Values estimated by a neural network for materials that may not exist

Calculations on amorphous Zn76Te12Al12 oxide with ML-r2SCAN+rVV10 (remark: a learned potential made the glass) yield a density of 5.27 g/cm³.